Surrogate-model predictions

formula  space group  case  theory  result
β-Ga2O3  -  Te_O substitution paired with a Mn atom at an interstitial site  ML-HSE06  stabilization energy of the pair in Te_O(0) + Mn_i(+1) → Te_O–Mn_i(+1) 0.24 eV
germanium  -  Cl occupying one Ge site immediately neighbouring Cu at an interstitial site  ML-HSE06  binding energy (positive if they attract) (between neutral defects) 1.11 eV
zinc-blende AlAs  F-43m  complex of substitutional Mn on the Al sublattice and a vacant As site  ML-HSE06  binding energy (positive if they attract) (between neutral defects) 1.69 eV
2H-AlN  -  first-neighbour pair formed by Ta at a site normally held by Al and a single Sb atom replacing Al  surrogate HSE06  binding energy with the Fermi level at the conduction band's bottom 1.32 eV
wurtzite ZnO  -  nearest-neighbour configuration of Y occupying one Zn site and interstitial Cu  ML-predicted HSE06  binding energy (positive if they attract) (between neutral defects) -0.38 eV
In0.5Ga0.5As, with In and Ga in alternate (001) planes (the real alloy is mostly random)  -  nearest-neighbour configuration of Zn on the Ga sublattice and F at an interstitial site  estimated HSE06  complex binding energy, Zn_Ga(-1) + F_i(-1) → Zn_Ga–F_i(-2) -0.33 eV
HfZrO4  Pc  tellurium replacing an oxygen atom beside gallium replacing a hafnium atom, an ordered alloy  ML-estimated HSE06  binding energy, neutral complex from neutral partners 2.42 eV
SiGe, ordered as zinc blende (the real alloy is random)  -  substitutional Sn on the Ge site in the first coordination shell of the V_Si defect  ML-HSE06  energy lowering upon pairing, Sn_Ge(0) + v_Si(+1) → Sn_Ge–v_Si(+1) 0.72 eV
4H-SiC  -  Mn on the C sublattice as a nearest neighbour of P at a site normally held by C  estimated HSE06  fixed-charge binding energy for Mn_C(-1) + P_C(+1) → Mn_C–P_C(0) 0.39 eV
zinc-blende GaAs  F-43m  Ag_Ga substitution paired with a Ta atom occupying a Ga site  estimated HSE06  binding energy of the pair in charge state -1 0.65 eV
periclase (MgO)  -  F on the O sublattice next to Na at an interstitial site  ML-estimated HSE06  binding energy of the complex formed via F_O(+1) + Na_i(+1) + 2 e⁻ → F_O–Na_i(0) 0.36 eV
baddeleyite (ZrO2)  -  one Se atom in place of a host O atom and a single Mn interstitial on neighbouring sites  ML-HSE06  binding energy, neutral complex from neutral partners 0.28 eV
wurtzite GaN  P63mc  1NN complex of one Mg atom in place of a host Ga atom with C at an interstitial site  ML-HSE06  binding energy when E_F lies at the conduction band's bottom 0.28 eV
hexagonal La2O3  -  B_La-Zr_La pair  surrogate HSE06  energy gain upon B_La(0) + Zr_La(+1) → B_La–Zr_La(+1) 0.5 eV
alpha-quartz SiO2  P3221  Ba on Si's site next to Ga on Si's site  surrogate HSE06  binding energy of the complex formed via Ba_Si(+2) + Ga_Si(0) → Ba_Si–Ga_Si(+2) 1.48 eV
zinc-blende GaP  F-43m  aluminum at a gallium site paired with a lithium atom occupying a gallium site  estimated HSE06  fixed-charge binding energy (q = -2) 0.01 eV
zinc-blende ZnS  F-43m  Mg_Zn-V_Zn complex  estimated HSE06  pair binding energy at total charge +1 0.19 eV
monoclinic HfO2  -  Si_O-Sr_Hf complex  ML-predicted HSE06  E_B (neutral) 5.22 eV
cubic In2O3  -  nearest-neighbor pair of S at an O site and Hf in place of one In atom  ML-estimated HSE06  binding energy (positive if they attract) (Fermi level at mid-gap) -0.75 eV
zinc-blende CdTe  -  complex of a F atom occupying a Te site and a Se_Te substitution  estimated HSE06  energy released by the reaction F_Te(-1) + Se_Te(0) → F_Te–Se_Te(-1) 0.16 eV
zircon, ZrSiO4  -  F_O-Mn_i pair  surrogate HSE06  equilibrium binding energy at mid-gap -0.13 eV
GaSb-I  -  Cd_Ga-Mg_Ga complex  surrogate HSE06  binding energy at E_F = the valence band's top -0.05 eV
anatase (TiO2)  -  complex of P on the O site and interstitial Li  ML-estimated HSE06  binding energy evaluated at mid-gap -0.18 eV
rutile SnO2  -  Al in place of one Sn atom next to Si at a Sn site  surrogate HSE06  binding energy evaluated at the conduction band's bottom 0.07 eV